Machine-learning estimates, not calculations

We ran ML-predicted r2SCAN+rVV10 on a film of cubic YPd₃(100) on tetragonal BaTiO₃(100) (remark: this method failed a lab check: work of separation) and found that its W_sep is 2.99 J m⁻².
When a film of rock-salt HgPo(100) on α-Ti₃SiC₂(10-12) is calculated with ML-predicted r2SCAN+rVV10, the W_sep is 1.5 J m⁻².
We ran ML-predicted r2SCAN+rVV10 on I4/mcm Zr2Ni(110) on P63/mmc MoTe2(0001) (remark: this method failed a lab check: work of separation) and found that its W_sep is 1.46 J m⁻².
We ran ML-predicted r2SCAN+rVV10 on a film of C49 ZrSi₂(010) on hexagonal LaCu₂(10-11) and found that its W_sep is 3.2 J m⁻².
We ran ML-predicted r2SCAN+rVV10 on a film of fcc Rh(111) on antiperovskite Ti₃AlN(110) and found that its W_sep is 5.72 J m⁻².
We ran ML-predicted r2SCAN+rVV10 on a film of tetragonal Cu₂CdGeSe₄(001) on trigonal BaMg₂Sb₂(0001) and found that its W_sep is 0.72 J m⁻².
We ran ML-predicted r2SCAN+rVV10 on CuPd(110) on a V-terminated SrVO₃(001) substrate (remark: this method has passed no lab check, and failed one on pairs that react) and found that its W_sep is 1.47 J m⁻².
When Pnma LaYO3(001) on Pn-3m Cu2O(110) is calculated with ML-predicted r2SCAN+rVV10, the W_sep is 1.76 J m⁻².
When P63mc AlN(0001)A on P63mc ZnO(10-10) is calculated with ML-predicted r2SCAN+rVV10, the W_sep is 3.02 J m⁻².
We ran ML-predicted r2SCAN+rVV10 on La(001) on a corundum-structured Ga₂O₃(0001) substrate (remark: this method failed a lab check: a work of adhesion's change between two substrates) and found that its W_sep is 2.66 J m⁻².
When a film of cubic TiRu(100) on monoclinic TaON(11-1) is calculated with ML-predicted r2SCAN+rVV10 (remark: this method failed a lab check: work of separation), the W_sep is 3.2 J m⁻².
We ran ML-predicted r2SCAN+rVV10 on a film of tetragonal Nb₃Si(110) on bcc Li(100) and found that its W_sep is 1.89 J m⁻².
When a film of rhombohedral RbSmSe₂(0001) on hexagonal BN(0001) is calculated with ML-predicted r2SCAN+rVV10, the W_sep is 0.2 J m⁻².
We ran ML-predicted r2SCAN+rVV10 on Pm-3m NbIr3(100) on Fm-3m MgSe(100) (remark: this method failed a lab check: work of separation) and found that its W_sep is 2.08 J m⁻².
When a film of orthorhombic GeSe(100) on trigonal ZrSe₂(0001) is calculated with ML-predicted r2SCAN+rVV10, the W_sep is 0.34 J m⁻².
We ran ML-predicted r2SCAN+rVV10 on a film of WC-type MoP(10-10) on tetragonal MgF₂(100) (remark: this method failed a lab check: work of separation) and found that its W_sep is 0.27 J m⁻².
We ran ML-predicted r2SCAN+rVV10 on a film of CrB-type TaB(010) on h-YInO₃(10-10) (remark: this method failed a lab check: work of separation) and found that its W_sep is 3.5 J m⁻².
We ran ML-predicted r2SCAN+rVV10 on Cmcm HfSi2(010) on C2/c MgGeO3(110) (remark: this method failed a lab check: work of separation) and found that its W_sep is 1.37 J m⁻².
We ran ML-predicted r2SCAN+rVV10 on a film of cubic LaNi₂(100) on tetragonal TlAlF₄(001) (remark: this method failed a lab check: work of separation) and found that its W_sep is 1.85 J m⁻².
When a film of orthorhombic Ca₂SnO₄(101) on tetragonal MnF₂(100) is calculated with ML-predicted r2SCAN+rVV10, the W_sep is 0.98 J m⁻².
When a film of C15 MgCu₂(111) on palmierite-type Ba₃P₂O₈(0001) is calculated with ML-predicted r2SCAN+rVV10 (remark: this method failed a lab check: work of separation), the W_sep is 0.4 J m⁻².
We ran ML-predicted r2SCAN+rVV10 on a film of cubic PdCu₃(100) on monoclinic NbSb₂(20-1) and found that its W_sep is 2.38 J m⁻².
When a film of tetragonal TiAl(101) on cubic SrPd₂(110) is calculated with ML-predicted r2SCAN+rVV10, the W_sep is 2.85 J m⁻².
We ran ML-predicted r2SCAN+rVV10 on a film of monoclinic Pt₆Si₅(001) on hexagonal HfB₂(0001) and found that its W_sep is 4.9 J m⁻².
We ran ML-predicted r2SCAN+rVV10 on a film of cubic TmAu(110) on orthorhombic Si₂N₂O(010) (remark: this method failed a lab check: work of separation) and found that its W_sep is 2.83 J m⁻².
When a film of hexagonal Co(0001) on TiSi₂(001) [Cmcm] is calculated with ML-predicted r2SCAN+rVV10, the W_sep is 3.99 J m⁻².
We ran ML-predicted r2SCAN+rVV10 on Nb(110) on a N-terminated Ta₂N(0001) substrate (remark: this method has passed no lab check, and failed one on pairs that react) and found that its W_sep is 4.76 J m⁻².
When a film of orthorhombic Pd₇Se₄(110) on tetragonal CsAgO(100) is calculated with ML-predicted r2SCAN+rVV10 (remark: this method failed a lab check: work of separation), the W_sep is 0.67 J m⁻².
When Pt₃Sn(111) on a polar orthorhombic hafnia-structured ZrO₂(210) substrate is calculated with ML-predicted r2SCAN+rVV10 (remark: this method failed a lab check: a work of adhesion's change between two substrates), the W_sep is 1.21 J m⁻².
We ran ML-predicted r2SCAN+rVV10 on Ti(0001) on a NaTaO₃(001) substrate (remark: this method failed a lab check: a work of adhesion's change between two substrates) and found that its W_sep is 2.64 J m⁻².
When Pm-3m Sc3InN(100) on Pmn21 Cu2ZnSiS4(110) is calculated with ML-predicted r2SCAN+rVV10 (remark: this method failed a lab check: work of separation), the W_sep is 1.24 J m⁻².
When a film of cubic ZrOS(110) on cubic SrTiO₃(110) is calculated with ML-predicted r2SCAN+rVV10, the W_sep is 1.48 J m⁻².